BaThTiS6 (space group P21/m) | ML-HSE06 | predicted band gap: 2.0 eV
Pt3Pb in contact with Si(110), with segregated Cl | ML-r²SCAN with HSE06 band edges (remark: this method failed a lab check) | electron barrier: 0.6 eV
Hf3Bi in contact with HfO2, with 2 interfacial O atoms per nm² | ML-r2SCAN (remark: a learned potential made the glass; this method failed a lab check) | effective work function: 3.5 eV
Pr9Ga2As8 (space group R-3m), (10-119) slab | ML-RPBE | adsorption energy of H by RPBE: -0.2 eV